These calculated values have been blurred a little, so none is exact.

For substitutional Sn on Si site 3 (1 Ni, 1 Ge and 3 Si neighbors) in plane 3 of the amorphous Ni<sub>0.50</sub>(Si,Ge)0.50/Si<sub>0.5</sub>Ge<sub>0.5</sub> interface (sample 3), the dopant segregation energy referenced to the bulk at the approximate r²SCAN (VASP, relaxed, spin orbit: False) level of theory is about -0.17 eV.
The approximate DFT-HSE06 result for the E(+/2+) - E<sub>VBM</sub> of a complex of a N interstitial and a substitutional In impurity at the Ga site in wurtzite GaN (P6<sub>3</sub>mc) is about 0.1 eV.
The approximate r²SCAN+rVV10 with HSE06 band edges result for the valence band offset ΔE<sub>v</sub> (positive if lower in SnSe<sub>2</sub>) of SnSe2 on GeI2 (remark: this method failed a lab check: barrier for holes) is 0.29 eV.
Using approximate DFT-HSE06, we find that the acceptor ionization energy (−/0) for a complex of substitutional In and substitutional Au in Si-I is 0.6 eV.
According to approximate DFT-HSE06, the metastable E<sub>CBM</sub> - E(6−/5−) for a complex of a substitutional B impurity at the Be site and a substitutional B impurity at the Be site in wurtzite BeO (remark: B_Be–B_Be(-6) has rearranged away from the named sites; some electrons of B_Be–B_Be(-6) may be the host's own; B_Be–B_Be(-6) may not be converged) equals about 1.48 eV.
The approximate DFT-r2SCAN result for the band offset shift (Al<sub>0.5</sub>Ga<sub>0.5</sub>As − GaAs) of indium substituted for aluminum or gallium at the interface between Al<sub>0.5</sub>Ga<sub>0.5</sub>As and the GaAs(001) substrate (impurity sheet density 0.78×10¹⁴ cm⁻²) is about 0.0 eV.
For a Σ5 twist (100) grain boundary in Cu with C in hole 1 and C in hole 2 and S for its roomy atom, the mean segregation energy ΔE<sub>seg</sub> per point defect expected from approximate r²SCAN (Ansatz, relaxing) is about -0.57 eV.
Approximate r²SCAN+rVV10 unrelaxed work of separation W<sub>sep</sub> for 1L-InSe in contact with Re(10-10) (remark: the sheet didn't stay whole): 3.3 J m⁻².
The approximate DFT-r2SCAN acceptor ionization energy (−/0) for a complex of substitutional In and substitutional Ga in c-Si is 0.59 eV.
Q: What is the approximate r²SCAN+rVV10 with HSE06 band edges conduction band offset ΔE<sub>c</sub> (positive if lower in ZrSe<sub>3</sub>) for GeS on ZrSe3? A: 1.32 eV.
[approximate DFT-HSE06] The metastable E(0/+) - E<sub>VBM</sub> for Cu in an interstitial position in quartz (SiO<sub>2</sub>) (P3<sub>2</sub>21) is 7.0 eV.
When the Y–vacancy pair moving on the B sublattice in cubic BN (F-43m, zinc-blende, q = -3) is treated with approximate DFT-HSE06, the 3D migration energy barrier E<sub>m</sub> is 4.59 eV.
Using approximate r²SCAN (VASP, relaxed), we find that the dopant segregation energy referenced to the bulk for Sb for Si in plane 3 (site 2, with 1 Ge and 3 Si as neighbours) at a contact of amorphous Ti0.33(Si,Ge)0.67 on Si0.5Ge0.5, sample 4 is about -0.6 eV.
The impurity energy at the interface relative to the Si interior obtained with approximate DFT-r2SCAN for the Ge/Si(001) heterostructure with an interfacial Ge or Si atom replaced by Zn (impurity sheet density 0.84×10¹⁴ cm⁻²) is about -0.88 eV.
Approximate DFT-HSE06 | the interface of Al<sub>0.5</sub>Ga<sub>0.5</sub>As grown on (001) GaAs | valence band offset ΔE<sub>v</sub> (positive if lower in GaAs) | about -0.2 eV
The approximate DFT-r2SCAN data give the unrelaxed work of separation for the BiRe–a-HfSiO<sub>4</sub> interface (remark: a learned potential made the glass) as 0.47 J m⁻².
As for a vertical MoSi<sub>2</sub>N<sub>4</sub>/BiTeI heterostructure of monolayers (remark: this method failed a lab check: barrier for holes), the valence band offset ΔE<sub>v</sub> (positive if lower in MoSi<sub>2</sub>N<sub>4</sub>) with approximate r²SCAN+rVV10 with HSE06 band edges comes out at about -0.75 eV.
Q: What is the approximate r²SCAN+rVV10 with HSE06 band edges hole injection barrier for Pm-3m SrTl(100) on Pnma LaYO3(100) (remark: this method failed a lab check: a barrier's change between two metals on one substrate)? A: 4.91 eV.
